Machine-learning estimates, not calculations

When the tungsten–titanium complex (W_Hf–Ti_Hf) in monoclinic HfO2 (P2_1/c, No. 14) is calculated with surrogate HSE06 hybrid DFT, the E_bind for Fermi level in the middle of the gap (positive if bound) is 0.16 eV.